Values estimated by a neural network (not simulated directly).

Calculations on orthorhombic Y2ZrIr2 in No. 71 with ML-r²SCAN yield an energy of formation of -0.85 eV per atom.
Calculations on hexagonal Zr2GeTe in No. 194 with ML-r²SCAN+D4 yield a bulk modulus of 103 GPa.
With ML-PBEsol, we obtain for the (131) surface of Ba2PtSi in Cmcm a surface energy of 0.57 J/m².
Calculations on rhombohedral RbSmS2 (10-14) on monoclinic Bi2Se3O10 (100), lattice match 3 with ML-r²SCAN+rVV10 (remark: this method failed a lab check) yield a work of separation of 0.63 J/m².
Calculations on a trigonal MgI2 (0001)/cubic MgTe2 (100) junction with ML-r²SCAN+rVV10 with HSE06 band edges yield a valence offset (film less substrate) of -1.40 eV.
With ML-r²SCAN with HSE06 band edges, we obtain for a Zr3Fe contact to GaAs (001) (remark: this method failed a lab check) an electron barrier of 0.45 eV.
Calculations on a (11-20)-oriented surface of rhombohedral NaSr3SbO6 in No. 167 with ML-r²SCAN yield an ionization potential of 3.89 eV.
Calculations on triclinic PdZr7O16 in No. 1 with ML-r²SCAN yield an estimated band gap of 1.93 eV.
With ML-r²SCAN+rVV10, we obtain for triclinic AlBi5Te2Cl2O12 in No. 2 a bulk modulus of 43.9 GPa.
Calculations on Zn on Ge's site in Ge3SnO8 in P2 with ML-DD-RSH-CAM (remark: further charges may be stable) yield a transition level above valence band (0/-1) of 2.04 eV.
Calculations on amorphous Se49As26Si25 with ML-HSE06 (remark: a learned potential made the glass) yield an estimated gap without tail states of 2.49 eV.
With ML-HSE06 + spin-orbit coupling, we obtain for In0.4375Ga0.5625Sb/In0.9375Ga0.0625As0.75P0.25 on In0.125Al0.875Sb(001) (remark: this method failed a lab check) a hole barrier from the first layer into the second of 0.56 eV.